Predictions of a model fitted to DFT for possibly hypothetical materials

With ML-r2SCAN and r2SCAN+rVV10, we obtain for Li2BaTiSe4 (space group I-42m) a Δn of 0.03.
With ML-HSE06, we obtain for K2NiF4-type K2ZnF4 a Δn of 0.00.
Calculations on Cs2Mg(TeO3)2 (space group R-3m) with ML-r2SCAN yield a Δn of 0.18.
With ML-r2SCAN, we obtain for Ra2AmTaO6 (space group I4/m) a Δn of 0.02.
With ML-HSE06, we obtain for CoSn3Sb2W6O28 (space group P4_2/mbc) a Δn of 0.09.
Calculations on NaMgAlO3 (space group P2_1/c) with ML-HSE06 yield a Δn of 0.01.
With ML-r2SCAN and r2SCAN+rVV10, we obtain for AgZnInS3 (space group Cm) a Δn of 0.04.
With ML-r2SCAN+U and HSE06, we obtain for MnRh2O4 (space group Fd-3m) a Δn of 0.00.
With ML-r2SCAN, we obtain for Ba5Mg4Hg3B3O9F15 (space group R3) a Δn of 0.07.
Calculations on Al3Ir2RhO9 (space group R-3c) with ML-r2SCAN yield a Δn of 0.10.
With ML-HSE06, we obtain for C3H8NaO6P (space group P2_1/c) a Δn of 0.08.
With ML-HSE06, we obtain for LaPS4 (space group P2_1/c) a Δn of 0.16.
Calculations on C6H8Cu2Mo3N6O10 (space group P-1) with ML-HSE06 yield a Δn of 0.26.
With ML-HSE06, we obtain for CsLiTe (space group P4/nmm) a Δn of 0.04.
Calculations on Li10B14O25Cl2 (space group F23) with ML-HSE06 yield a Δn of 0.00.
Calculations on K4O3S (space group P63mc) with ML-HSE06 yield a Δn of 0.02.
With ML-HSE06, we obtain for BiC4Se4F6 (space group P-1) a Δn of 0.70.
Calculations on NP2 (space group Pnnm) with ML-HSE06 yield a Δn of 0.66.
With ML-r2SCAN and HSE06, we obtain for Na(NbBr6)Br (space group Imma) a Δn of 0.51.
Calculations on Mg2NI (space group R-3m) with ML-r2SCAN and r2SCAN+rVV10 yield a Δn of 0.05.
Calculations on Al7ZnMo9O32 (space group C2) with ML-HSE06, on the structure from r2SCAN, of the electrons alone, at long wavelengths yield a Δn of 0.25.
Calculations on Li2Sn2Te3 (space group R-3m) with ML-r2SCAN, of the electrons alone, at long wavelengths yield a Δn of 0.79.
Calculations on NaSr2IO6 (space group P2_1/c) with ML-r2SCAN yield a Δn of 0.01.
With ML-r2SCAN, we obtain for K3Na2Mg3H6F9 (space group P-1) a Δn of 0.02.
With ML-HSE06, we obtain for MgBiO2Cl (space group P2_1/m) a Δn of 0.13.
With ML-HSE06, we obtain for BaNi2AsPS8 (space group P1) a Δn of 0.38.
Calculations on CdAl4Sb4S (space group R3m) with ML-HSEsol, of the electrons alone, at long wavelengths yield a Δn of 0.06.
With ML-r2SCAN and r2SCAN+rVV10, we obtain for In(SeO3)F (space group P2_1/c) a Δn of 0.16.
Calculations on Mg2In2Te4S (space group P-3m1) with ML-HSE06 yield a Δn of 0.15.
With ML-r2SCAN and r2SCAN+rVV10, we obtain for Ba2Sr2P2O (space group I4/mmm) a Δn of 0.17.
With ML-r2SCAN, of the electrons alone, at long wavelengths, we obtain for Ba5Ti2N7 (space group P-1) a Δn of 0.21.
Calculations on SrMgC3 (space group C2/m) with ML-r2SCAN and HSE06 yield a Δn of 0.55.